Formula	Method	Remark	Hole barrier from the first layer into the second [eV]
GaSb/GaSb0.5As0.5 heterostructure grown on GaSb(110)	ML-HSE06 with spin–orbit coupling	this method failed a lab check	0.14
Cd0.625Zn0.375Se/In0.0625Al0.5625Ga0.375As0.5Sb0.5 heterostructure grown on GaSb(001)	ML-HSE06 with spin–orbit coupling	this method failed a lab check	-0.98
Ga0.25In0.75As/GaP heterostructure grown on InP(001)	ML-HSE06 with spin–orbit coupling	this method failed a lab check	0.14
In0.1875Al0.125Ga0.6875As0.625P0.375/Al0.0625Ga0.9375As0.75Sb0.25 heterostructure grown on GaAs(001)	ML-HSE06 with spin–orbit coupling	this method failed a lab check	-0.56
Ge/In0.5Al0.0625Ga0.4375Sb on InSb(001)	ML-HSE06 with spin–orbit coupling	this method failed a lab check	0.44
Cd0.5625Zn0.4375Se/ZnTe0.6875S0.3125 heterostructure grown on Zn0.5Cd0.5Se(001)	ML-HSE06 with spin–orbit coupling	this method failed a lab check	-0.66
In0.5Al0.0625Ga0.4375As/AlP0.4375As0.5625 heterostructure grown on In0.5Ga0.5As(001)	ML-HSE06 with spin–orbit coupling	this method failed a lab check	0.46
In0.0625Al0.5625Ga0.375N/Ga0.75Al0.25N heterostructure grown on GaN(10−10)	ML-HSE06 with spin–orbit coupling	this method failed a lab check	-0.15